These calculated values have been blurred a little, so none is exact

hafnium oxide (Pca2₁, #29), Sc atom occupying a Hf lattice site by approximate HSE06 (remark: the host may rearrange around Sc_Hf(+1)) => transition level above valence band (+1/0) 0.68 eV
cubic yttrium oxide, F-Ca pair (F_O–Ca_Y) by approximate HSE06 (remark: a level of Ca_Y–F_O(-1) may be missing) => transition level above valence band (-1/-2) 6 eV
ordered Hf₀.₅Zr₀.₅O₂ (Pc, #7), vacancy-W pair (v_O–W_Hf), chemically ordered alloy by approximate HSE06 => transition level above valence band (+1/0) 3.87 eV
IGZO (P2/m, #10), W-F pair (W_In–F_O), chemically ordered alloy by approximate HSE06 (remark: F_O–W_In(+4) may not be converged) => transition level above valence band (+4/+3) 2.08 eV
aluminum nitride, Ti-Sc pair (Ti_Al–Sc_Al) by approximate HSE06 => transition level above valence band (0/-1) 5.31 eV
α-Al2O3 (R-3c), Hf on Al's site next to a vacancy of Al by approximate HSE06 => transition level above valence band (+2/+1) 0.26 eV
α-quartz silica (P3₂21, #154), Zr-C pair (Zr_Si–C_O) by approximate HSE06 (remark: C_O–Zr_Si(+4) has rearranged away from the named sites; C_O–Zr_Si(+4) may not be converged; C_O–Zr_Si(+3) has rearranged away from the named sites; C_O–Zr_Si(+3) may not be converged; the host may rearrange around C_O–Zr_Si(+4); a lower state of C_O–Zr_Si(+4) may be missing) => transition level above valence band (+4/+3) 0.59 eV
HfSiO4 (I41/amd), B on Si's site next to Si on Hf's site by approximate HSE06 (remark: the host may rearrange around B_Si–Si_Hf(+2)) => transition level above valence band (+2/0) 0.8 eV
bixbyite indium oxide (Ia3̄, #206), N-Ga pair (N_O–Ga_In) by approximate HSE06 => transition level above valence band (0/-1) 2.07 eV
m-zirconia, F-N pair (Fᵢ–N_O) by approximate HSE06 (remark: N_O–F_i(+4) can rearrange into a lower defect; the host may rearrange around N_O–F_i(+4); N_O–F_i(+3) can rearrange into a lower defect; the host may rearrange around N_O–F_i(+3); N_O–F_i can rearrange into a lower defect) => transition level above valence band (+4/+3) 1.08 eV
4H-silicon carbide, H-vacancy pair (Hᵢ–v_Si) by approximate HSE06 (remark: v_Si–H_i can rearrange into a lower defect) => transition level above valence band (-2/-3) 2.55 eV